compound  functional  unrelaxed work of separation [J/m²]
1L-BiOBr on an Al(110) electrode  ML-r2SCAN+rVV10  0.3
1L-antimonene on a Mo(111) electrode  ML-r2SCAN+rVV10  4.1
1L-InSe on a 1T-TaSe2 electrode  ML-r2SCAN+rVV10  0.2
1L-WSSe (Se side down) on a TiS2 electrode  ML-r2SCAN+rVV10  0.3
monolayer MoSe2 on ZrSiS  ML-r2SCAN+rVV10  0.3
monolayer SnO on Cu3Au(111)  ML-r2SCAN+rVV10  1.2
1L-phosphorene on a TaN(100) electrode  ML-r2SCAN+rVV10  3.0
1L-ZrS3 on a HfTe2 electrode  ML-r2SCAN+rVV10  0.3
1L-α-In2Se3 (octahedral In down) on a NiSi2(111) electrode  ML-r2SCAN+rVV10  0.8
1L-α-In2Se3 (tetrahedral In down) on a Mg(10-10) electrode  ML-r2SCAN+rVV10  1.1
1L-GaS on a VN(100) electrode  ML-r2SCAN+rVV10  0.5
1L-SnS2 on an In(001) electrode  ML-r2SCAN+rVV10  0.9
1L-TiS3 on a Co(0001) electrode  ML-r2SCAN+rVV10  2.5
monolayer Bi2Se3 on Zn(0001)  ML-r2SCAN+rVV10  0.4
1L-GaSe on a Zr(0001) electrode  ML-r2SCAN+rVV10  4.6
1L-SnO on a TaS2 electrode  ML-r2SCAN+rVV10  0.3